Neural-network predictions for real and hypothetical materials

ML-r2SCAN+rVV10 predicts that cubic AuZn(111) on orthorhombic Pd$_{3}$Te$_{2}$(021) (remark: this method failed a lab check) has a W$_{sep}$ of 2.02 J/m^2. ML-r2SCAN+rVV10 predicts that Fm-3m Co2MnSn(110) on Fm-3m Ca(100), fit 2 (remark: this method failed a lab check) has a W$_{sep}$ of 1.86 J/m^2. ML-r2SCAN+rVV10 predicts that silicon carbide (110) [F$\bar{4}$3m] on orthorhombic Rb$_{2}$PtS$_{2}$(011) (remark: this method failed a lab check) has a W$_{sep}$ of 0.63 J/m^2. ML-r2SCAN+rVV10 gives trirutile-type magnesium tantalate (100) on orthorhombic nickel germanide (101) (remark: this method failed a lab check) a W$_{sep}$ of 0.90 J/m^2. ML-r2SCAN+rVV10 gives tetragonal CZTSe(001) on rhombohedral MgAl$_{2}$Se$_{4}$(0001) (remark: this method failed a lab check) a W$_{sep}$ of 0.27 J/m^2. ML-r2SCAN+rVV10 gives hexagonal zinc(0001) on trigonal silica(01$\bar{1}$1) (remark: this method failed a lab check) a W$_{sep}$ of 0.73 J/m^2. ML-r2SCAN+rVV10 predicts that hexagonal perovskite Ba$_{5}$Nb$_{4}$O$_{15}$(0001) on fcc copper(111), fit 2 (remark: this method failed a lab check) has a W$_{sep}$ of 0.73 J/m^2. ML-r2SCAN+rVV10 predicts that tetragonal titanium hydride (101) on hexagonal lead iodide (0001) [4H polytype] (remark: this method failed a lab check) has a W$_{sep}$ of 0.28 J/m^2. ML-r2SCAN+rVV10 predicts that monoclinic bismuth vanadate (010) on rhombohedral magnesium carbonate (10$\bar{1}$4) (remark: this method failed a lab check) has a W$_{sep}$ of 0.78 J/m^2. ML-r2SCAN+rVV10 gives Im-3m Mo(110) on F-43m BeS(110), fit 2 (remark: this method failed a lab check) a W$_{sep}$ of 1.80 J/m^2. ML-r2SCAN+rVV10 gives orthorhombic scandium monogermanide (010) on orthorhombic nickel monosilicide (111) (remark: this method failed a lab check) a W$_{sep}$ of 2.75 J/m^2. ML-r2SCAN+rVV10 predicts that orthorhombic titanium monosilicide (210) on tetragonal cadmium germanium arsenide (110) (remark: this method failed a lab check) has a W$_{sep}$ of 1.34 J/m^2.